Estimates for ideal, clean interfaces

| Compound | Functional | Remark | Work of separation [J/m²] |
|---|---|---|---|
| Pbcn Mo2C(010) on Pm-3m VRh3(111) | ML-estimated r²SCAN+rVV10 | - | 4.92 |
| film of cubic SrTl(110) on monoclinic copper germanium selenide (010) | ML-estimated r²SCAN+rVV10 | this method failed a lab check: work of separation | 1.59 |